# Predictions of a model fitted to DFT for known or invented materials

According to an ML model of the study of adsorption in HSE06 (starting from r2SCAN's structures), a (001) slab of orthorhombic CuAsGe [Pnma] has a HSE06-calculated oxygen adsorption energy ΔE_O of 1.13 eV.
At the ML model of the study of adsorption in HSE06+D4 (starting from r2SCAN's structures) level, a (010) slab of monoclinic LuYO₂(O₂) [Cm] shows an E_ads of OH (HSE06+D4) of 0.42 eV.
According to an ML model of the study of adsorption in HSE06+D4 (starting from r2SCAN's structures), a (02-21) slab of rhombohedral Y₂Mn₃Te₃O₁₈ [R32] has a HSE06+D4 adsorption energy of fluorine of 0.26 eV.
According to ML-RPBE, a (10-1) slab of monoclinic ordered CaZn₀.₅Cd₀.₅ [P2₁/m] has a RPBE-calculated oxygen adsorption energy ΔE_O* of -1.86 eV.
At the ML-DFT-r2SCAN level, the (012) surface of Pd6Cu2Ag [Fmmm] shows a r²SCAN ΔE_ads(F) of 0.16 eV.
At the ML-RPBE level, a (001) slab of orthorhombic Nb₆Mo₅Pt [Immm] shows a RPBE-calculated hydrogen adsorption energy ΔE_H* of -0.78 eV.
According to ML-RPBE, a (110) slab of cubic RhAu [Pm-3m] has a RPBE-calculated hydrogen adsorption energy ΔE_H* of -0.30 eV.
According to an ML model of the study of adsorption in HSE06+D4 (starting from r2SCAN's structures), the (110) surface of TiSiO4 [Cmc21] has a HSE06+D4 adsorption energy of hydrogen of 0.07 eV.
At the ML-RPBE level, a (131) slab of orthorhombic Cu₂IrO₅ [Cmmm] shows a RPBE-calculated adsorption energy E_ads for CH₃ of -0.01 eV.
At the ML-RPBE level, a (001) slab of monoclinic LaY₃Cr₄C₆ [C2/m] shows a RPBE-calculated hydrogen adsorption energy ΔE_H* of -0.81 eV.
According to ML-RPBE, a (001) slab of monoclinic LiInSnGeO₆ [C2/c] has a RPBE-calculated carbon adsorption energy ΔE_C* of 4.48 eV.
According to an ML model of the study of adsorption in HSE06+D4 (starting from r2SCAN's structures), the (110) surface of Sc2FeNi5B2 [P4/mbm] has an E_ads of CO (HSE06+D4) of -2.36 eV.
According to ML-RPBE, a (001) slab of monoclinic ordered RhIn₀.₇₅Ga₀.₂₅ [P2/m] has a RPBE-calculated adsorption energy E_ads for OH of 0.51 eV.
At the ML model of the study of adsorption in HSE06 (starting from r2SCAN+rVV10's structures) level, a (01-1) slab of triclinic FrSb₂Se₄ [P-1] shows a HSE06 adsorption energy of CO of -0.12 eV.
At the ML-DFT-r2SCAN level, a (332) slab of tetragonal Ta₄NiZr [P4/mcc] shows a r²SCAN ΔE_ads(F) of -2.68 eV.
At the ML-DFT-r2SCAN level, a (100) slab of cubic Mn₂Fe₂₁Zn₆ [Fm-3m] shows a r²SCAN ΔE_ads(O) of -1.34 eV.
At the ML-DFT-r2SCAN level, a (10-12) slab of hexagonal ZnNb₂ [P6₃/mmc] shows a r²SCAN ΔE_ads(F) of -2.38 eV.
According to ML-DFT-r2SCAN, a (100) slab of cubic Y₃ThO₄ [Pm-3m] has an E_ads of OOH (r2SCAN) of 1.27 eV.
At the ML model of the study of adsorption in HSE06+D4 (starting from r2SCAN's structures) level, a (20-21) slab of hexagonal ScZr₃ [P6₃/mmc] shows a HSE06+D4 adsorption energy of sulfur of -3.88 eV.
At the ML-RPBE level, the (211) surface of LaNiC [P42/mmc] shows a RPBE-calculated nitrogen adsorption energy ΔE_N* of -0.94 eV.
At the ML-DFT-r2SCAN level, the (101) surface of Mg2Ag2Zn [C2/m] shows a r²SCAN ΔE_ads(N) of 0.31 eV.
At the ML model of the study of adsorption in HSE06 (starting from r2SCAN's structures) level, a (100) slab of monoclinic AlNb₃O₉ [C2/c] shows a HSE06 adsorption energy of H₂O of -1.15 eV.
At the ML-RPBE level, a (121) slab of orthorhombic Gd₂AlSi₂ [Immm] shows a RPBE-calculated hydrogen adsorption energy ΔE_H* of -0.37 eV.
At the ML-RPBE level, a (011) slab of orthorhombic Sr₆NiGa [Amm2] shows a RPBE-calculated hydrogen adsorption energy ΔE_H* of -0.62 eV.